These calculated values have been blurred a little, so none is exact

| compound | space group | system | method | remark | result |
|---|---|---|---|---|---|
| InGaZnO4 | P2/m | Li on Zn's site next to a vacancy of In, an ordered alloy | approximate HSE06 | Li_Zn–v_In(-4) may not be converged; Li_Zn–v_In can rearrange into a lower defect | E(3-/4-) - E_VBM 2.43 eV |
| bixbyite diindium trioxide | Ia-3 | Zn–H defect pair (Zn_In–H_i) | approximate HSE06 | - | E(+/0) - E_VBM 0.69 eV |
| sphalerite-type cadmium(II) telluride | - | Na–Na defect pair (Na_Cd–Na_Cd) | approximate HSE06 | a lower state of Na_Cd–Na_Cd(0) may be missing | E(0/2-) - E_VBM 0.82 eV |
| wurtzite aluminium nitride | P6_3mc | O–vacancy defect pair (O_N–V_Al) | approximate HSE06 | - | E(+/0) - E_VBM 0.8 eV |
| beta-Si3N4 | P63/m | Al on Si's site next to a vacancy of N | approximate HSE06 | - | E(2+/0) - E_VBM 0.88 eV |
| h-boron nitride | - | Be–Mg defect pair (Be_B–Mg_B) | approximate HSE06 | Be_B–Mg_B(-1) has rearranged away from the named sites; Be_B–Mg_B(-2) has rearranged away from the named sites | E(-/2-) - E_VBM 2.81 eV |
| m-hafnium(IV) oxide | - | Ba–W defect pair (Ba_Hf–W_Hf) | approximate HSE06 | - | E(0/-) - E_VBM 3.38 eV |
| hexagonal germanium(IV) oxide | - | Hf–Hf defect pair (Hf_Ge–Hf_Ge) | approximate HSE06 | - | E(+/0) - E_VBM 0.48 eV |
| diamond cubic elemental silicon | - | Se–Ni defect pair (Se_Si–Ni_i) | approximate HSE06 | - | E(+/0) - E_VBM 0.3 eV |
| alpha-quartz SiO2 | P3221 | C on O's site next to Sn on Si's site | approximate HSE06 | C_O–Sn_Si(+2) may not be converged; the host may rearrange around C_O–Sn_Si(+2) | E(2+/0) - E_VBM 3.28 eV |
| rutile (titanium(IV) oxide) | - | oxygen–titanium divacancy (V_O–V_Ti) | approximate HSE06 | sensitive to the host's soft mode; the host may rearrange around v_O–v_Ti(+2); a lower state of v_O–v_Ti(+2) may be missing; the host may rearrange around v_O–v_Ti(+1) | E(2+/+) - E_VBM 0.19 eV |
| 4H-carborundum | - | F–P defect pair (F_C–P_C) | approximate HSE06 | - | E(+/0) - E_VBM 2.43 eV |